Every entry in this file is a machine-learned estimate of what the listed functional would return, not a calculated or measured result. Some random noise has been added.

The surrogate DFT-r2SCAN work of separation after relaxation for the Ga (010)/FeSi-type CoSi (001) junction incorporating Cr impurities at 1.3e15 cm⁻² (remark: not checked against measurements) is about 3.5 J/m².
Our surrogate DFT-HSE06 estimate of the binding energy (positive if they attract) (between neutral defects) for an interstitial copper atom neighboring an interstitial zirconium atom in tetragonal GeO2 is about 0.5 eV.
The surrogate DFT-HSE06 result for the binding energy (positive if they attract) (between neutral defects) of a substitutional In impurity at the Zr site complexed with a substitutional Ag impurity at the Si site in zircon (ZrSiO4) is 0.1 eV.
If surrogate DFT-HSE06 is used for an interstitial tungsten atom complexed with an interstitial boron atom (W<sub>i</sub>–B<sub>i</sub>) in zinc-blende gallium arsenide (#216), the resulting pair binding energy (neutral pair from neutral constituents, > 0 is attractive) is 1.7 eV.
Modelling the lithium interstitial adjacent to rhenium at the silicon position in zinc-blende Si0.5Ge0.5 (an ordered alloy) with surrogate DFT-HSE06, one finds that the binding energy Eb (positive if bound) for neutral defects is 1.4 eV.
Question: For tantalum at the silicon position adjacent to a zinc interstitial in zincblende SiGe (F-43m, No. 216, an ordered alloy), what is the binding energy for neutral pair from neutral constituents (positive means attraction) in surrogate DFT-HSE06? Answer: 3.09 eV.
The surrogate DFT-HSE06 number for the complex binding energy for neutral defects (positive if bound) of Li on Ge's site next to O on Si's site in zinc-blende SiGe (F-43m, an ordered alloy) is about 2.9 eV.
Property: interstitial detachment energy (cost of moving the added interstitial far from the cluster, all species neutral); system: the vacancy-dopant cluster Se4V in diamond cubic Si (Fd-3m) with the Hf_i defect attached; surrogate DFT-HSE06 value: 1.3 eV.
Turning to interstitial S next to interstitial Ti in wurtzite BeO (P63mc), the surrogate DFT-HSE06 binding energy Eb for neutral defects (energy released on pairing) amounts to 5.2 eV.
